## HRh (Pm-3m), Rh and H on each other's sites, charge: 0
ML-DFT-r2SCAN results
energy to exchange two nearby atoms: 2.08 eV

## Sc6WO12 (scandium tungsten oxide) (R-3), Sc and W on each other's sites, charge: 0
ML-DFT-r2SCAN results
energy to exchange two nearby atoms: 1.43 eV

## zinc monosulfide (F-43m), S and Zn on each other's sites, charge: 0
ML-DFT-r2SCAN results
energy to exchange two nearby atoms: 7.82 eV

## RaSnSi3O9 (P-6c2), Si and Sn on each other's sites, charge: 0
ML-DFT-r2SCAN results
energy to exchange two nearby atoms: 2.41 eV